These calculated values have been blurred a little, so none is exact

zinc-blende GaAs, interstitial Al in the +3 charge state / approximate r2SCAN / long-range migration barrier (in all three dimensions) 0.61 eV
SiO2 (space group P3221), Ga(i) in the +1 charge state, α-quartz / approximate r2SCAN / activation energy for migration (along [0 0 1]) 0.43 eV